Values estimated by a neural network for materials that may not exist (not calculations):

With ML-r²SCAN, we obtain for Zn6Ge3Te13S2 (R3m) a high-frequency dielectric constant ε∞ (r2SCAN) of 11.4.